Surrogate-model predictions

| formula | symmetry | case | functional | result |
|---|---|---|---|---|
| α-quartz SiO2 | P3221 | As on Si's site next to Hf on Si's site | ML-predicted DFT-HSE06 | pairing energy (EF at the VBM, energy released on pairing) 0.26 eV |
| 3C-silicon carbide | - | (C_Si + Fe_i) complex | ML-estimated DFT-HSE06 | pairing energy (EF at midgap, energy released on pairing) 1.28 eV |
| beta-gallium oxide | C2/m, #12 | (I_O + Mn_i) complex | estimated DFT-HSE06 | pairing energy (EF at midgap, energy released on pairing) -0.92 eV |
| monoclinic hafnium oxide | P2_1/c, #14 | (Si_O + Ta_Hf) complex | ML-DFT-HSE06 | pairing energy (Si_O[2-] + Ta_Hf[1-] → (Si_O–Ta_Hf)[3-], energy released on pairing) 0.38 eV |
| silicon | - | complex formed by interstitial Si and vanadium in an interstitial position | estimated DFT-HSE06 | pairing energy (EF at the VBM, energy released on pairing) 0.51 eV |
| cubic yttrium oxide | Ia-3, #206 | (Lu_Y + Si_Y) complex | ML-DFT-HSE06 | pairing energy (Lu_Y[0] + Si_Y[2+] → (Lu_Y–Si_Y)[2+], energy released on pairing) 0.18 eV |
| zinc oxide | - | (H_i + Ni_i) complex | ML-predicted DFT-HSE06 | pairing energy (EF at midgap, energy released on pairing) -0.42 eV |
| sinoite (disilicon dinitride oxide) | - | (Al_Si + Li_Si) complex | ML-estimated DFT-HSE06 | pairing energy (Al_Si[0] + Li_Si[1+] → (Al_Si–Li_Si)[1+], energy released on pairing) 1.07 eV |
| gallium arsenide | - | (Y_Ga + V_Ga) complex | ML-predicted DFT-HSE06 | pairing energy (EF at midgap, energy released on pairing) 0.34 eV |
| fluorite calcium fluoride | - | (W_Ca + H_i) complex | ML-DFT-HSE06 | pairing energy (EF at midgap, energy released on pairing) 0.3 eV |
| theta-alumina | C2/m, #12 | (Fe_Al + V_O) complex | ML-estimated DFT-HSE06 | pairing energy (Fe_Al[0] + V_O[0] → (Fe_Al–V_O)[0], energy released on pairing) 1.18 eV |
| monoclinic ZrO2 | P21/c | S on O's site next to interstitial O | surrogate DFT-HSE06 | pairing energy (neutral defects, energy released on pairing) 1.53 eV |
| carbon | Fd-3m, #227 | (C_i + Cu_i) complex | ML-predicted DFT-HSE06 | pairing energy (EF at the CBM, energy released on pairing) 3.77 eV |
| beta-silicon nitride | P6_3/m, #176 | (Nb_Si + Si_N) complex | ML-estimated DFT-HSE06 | pairing energy (Nb_Si[1-] + Si_N[1-] → (Nb_Si–Si_N)[2-], energy released on pairing) 0.7 eV |
| wurtzite GaN | P63mc | As on N's site next to Zr on Ga's site | ML-DFT-HSE06 | pairing energy (neutral defects, energy released on pairing) -0.14 eV |
| aluminum nitride | - | (O_N + Sn_Al) complex | ML-estimated DFT-HSE06 | pairing energy (O_N[1+] + Sn_Al[1+] → (O_N–Sn_Al)[2+], energy released on pairing) -0.88 eV |
| zinc-blende Si0.5Ge0.5 | F-43m, #216 | (V_Si + C_i) complex, ordered alloy structure | surrogate DFT-HSE06 | pairing energy (V_Si[2-] + C_i[0] → (V_Si–C_i)[2-], energy released on pairing) 2.26 eV |
| molybdenite (molybdenum disulfide) | P6_3/mmc, #194 | (Cl_S + O_S) complex | estimated DFT-HSE06 | pairing energy (EF at midgap, energy released on pairing) 0.16 eV |
| cadmium telluride | - | (Si_Cd + Ta_Cd) complex | surrogate DFT-HSE06 | pairing energy (neutral defects, energy released on pairing) 0.2 eV |
| rhombohedral lanthanum aluminate | - | (Fe_La + Sb_La) complex | ML-DFT-HSE06 | pairing energy (Fe_La[1-] + Sb_La[2-] → (Fe_La–Sb_La)[3-], energy released on pairing) 0.33 eV |
| bixbyite indium oxide | Ia-3, #206 | (Fe_i + H_i) complex | ML-predicted DFT-HSE06 | pairing energy (Fe_i[0] + H_i[1+] → (Fe_i–H_i)[1+], energy released on pairing) 0.28 eV |
| zinc-blende AlAs | F-43m | Ca on Al's site next to interstitial Be | ML-estimated DFT-HSE06 | pairing energy (neutral defects, energy released on pairing) 1.29 eV |
| rutile (titanium dioxide) | - | (Hf_Ti + Sb_Ti) complex | surrogate DFT-HSE06 | pairing energy (Hf_Ti[0] + Sb_Ti[0] → (Hf_Ti–Sb_Ti)[0], energy released on pairing) -0.06 eV |
| cubic boron arsenide | F-43m, #216 | (Al_B + Ga_B) complex | ML-predicted DFT-HSE06 | pairing energy (EF at the CBM, energy released on pairing) -0.12 eV |